At the ML-HSE level, an Al-on-Si antisite in Al2Si2Te7 [C2/c] (remark: further charges may be stable) shows a transition level above valence band (+1/0) of 0.05 eV.
At the ML-HSE level, a Cd-on-Cs antisite in CsCdPuTe3 [Cmcm] (remark: further charges may be stable) shows a transition level above valence band (+1/0) of 0.71 eV.
According to ML-r2SCAN with HSE06 band edges, Mo on As's site in CaAs2O6 [P-31m] (remark: further charges may be stable) has a transition level above valence band (+1/0) of 3.05 eV.
At the ML-HSE level, a Cu-on-Ti antisite in TlCuTiSe3 [P21/m] (remark: further charges may be stable) shows a transition level above valence band (+1/0) of 0.01 eV.
According to ML-DD-RSH-CAM, an In-on-Cd substitution in cadmium selenide (CdSe) [P63mc] (remark: further charges may be stable) has a transition level above valence band (+1/0) of 2.13 eV.
At the ML-HSE level, a Ni-on-Zn substitution in SrZn2(SbO4)2 [P21/c] (remark: further charges may be stable) shows a transition level above valence band (+1/0) of 1.11 eV.
At the ML-r2SCAN with HSE06 band edges level, a Mg-on-Ge antisite in Li3Mg5GeSb3 [R3m] (remark: further charges may be stable) shows a transition level above valence band (+1/0) of 0.48 eV.
At the ML-r2SCAN with HSE06 band edges level, a Ca-on-Cd substitution in CdZn4Se4S [Imm2] (remark: further charges may be stable) shows a transition level above valence band (+1/0) of 0.01 eV.
According to ML-r2SCAN with HSE06 band edges, V on Ti's site in PbTi2O6 [Pbcn] (remark: further charges may be stable) has a transition level above valence band (+1/0) of 2.28 eV.
According to ML-r2SCAN with HSE06 band edges, a Sn-on-Co substitution in CoFeRhS4 [P4122] (remark: further charges may be stable) has a transition level above valence band (+1/0) of 1.28 eV.
According to ML-r2SCAN with HSE06 band edges, S on O's site in Ac3SbO3 [C2/m] (remark: further charges may be stable) has a transition level above valence band (+1/0) of 0.01 eV.
At the ML-DD-RSH-CAM level, Re on Mo's site in WMoS4 [P-6m2] (remark: further charges may be stable) shows a transition level above valence band (+1/0) of 0.97 eV.
According to ML-r2SCAN with HSE06 band edges, a H-on-O substitution in norsethite barium magnesium carbonate [R-3c] (remark: further charges may be stable) has a transition level above valence band (+1/0) of 3.48 eV.
According to ML-r2SCAN with HSE06 band edges, a Cu-on-Ga substitution in Ga7BN8 [Cm] (remark: further charges may be stable) has a transition level above valence band (+1/0) of 0.61 eV.
At the ML-HSE level, an O vacancy in LiN3O4·2H2O [C2/c] (remark: further charges may be stable) shows a transition level above valence band (+1/0) of 1.35 eV.
At the ML-r2SCAN with HSE06 band edges level, a Te-on-P substitution in ThAu2P2 [P-3m1] (remark: further charges may be stable) shows a transition level above valence band (+1/0) of 0.57 eV.
At the ML-HSE level, a Zr-on-Sc substitution in YScSe3 [C2/m] (remark: further charges may be stable) shows a transition level above valence band (+1/0) of 1.36 eV.
According to ML-HSE, a Ho-on-Zn substitution in wolframite-type zinc tungstate (remark: further charges may be stable; 4f levels left out) has a transition level above valence band (+1/0) of 4.06 eV.
At the ML-HSE level, a Sb vacancy in InAlSb2 [I-42d] (remark: further charges may be stable) shows a transition level above valence band (+1/0) of 0.53 eV.
At the ML-HSE level, a Nb-on-Zr substitution in wadeite (K2ZrSi3O9) (remark: further charges may be stable) shows a transition level above valence band (+1/0) of 4.18 eV.
According to ML-DD-RSH-CAM, Ga on Ti's site in CsNaTiS3 [C2/c] (remark: further charges may be stable) has a transition level above valence band (+1/0) of 1.07 eV.
According to ML-r2SCAN with HSE06 band edges, a Ge-on-C substitution in α-magnesium sesquicarbide (remark: further charges may be stable) has a transition level above valence band (+1/0) of 0.42 eV.
According to ML-HSE, a Nd-on-Ba substitution in barium sulfide (BaS) [Fm-3m] (remark: further charges may be stable; 4f levels left out) has a transition level above valence band (+1/0) of 3.06 eV.
According to ML-r2SCAN with HSE06 band edges, Cu at an interstitial site in silicon (Si) [Cmcm] (remark: further charges may be stable) has a transition level above valence band (+1/0) of 0.95 eV.
According to ML-r2SCAN+rVV10 with HSE06 band edges, the Li self-interstitial in RbLi2Bi [Pmmn] (remark: further charges may be stable) has a transition level above valence band (+1/0) of 0.90 eV.
According to ML-r2SCAN with HSE06 band edges, a Cd-on-As antisite in cadmium silicon arsenide (CdSiAs2) [I-42d] (remark: further charges may be stable) has a transition level above valence band (+1/0) of 0.95 eV.
According to ML-r2SCAN with HSE06 band edges, a Tc-on-As substitution in arsenic pentoxide (As2O5) [Cc] (remark: further charges may be stable) has a transition level above valence band (+1/0) of 2.41 eV.
According to ML-r2SCAN with HSE06 band edges, a Cu-on-Mo antisite in Li6Cu8ZnMo12O48 [P1] (remark: further charges may be stable) has a transition level above valence band (+1/0) of 0.99 eV.
At the ML-r²SCAN level, a Be-on-Lu substitution in Lu3O4Br [Cmcm] (remark: further charges may be stable) shows a transition level above valence band (+1/0) of 0.58 eV.
According to ML-r2SCAN with HSE06 band edges, Al on Be's site in HgBeSe2 [I-42d] (remark: further charges may be stable) has a transition level above valence band (+1/0) of 1.90 eV.
At the ML-HSE level, an O-on-F substitution in fluorite calcium fluoride (remark: further charges may be stable) shows a transition level above valence band (+1/0) of 1.92 eV.
According to ML-HSE, the Ba self-interstitial in BaLi2O2 [I41/amd] (remark: further charges may be stable) has a transition level above valence band (+1/0) of 4.20 eV.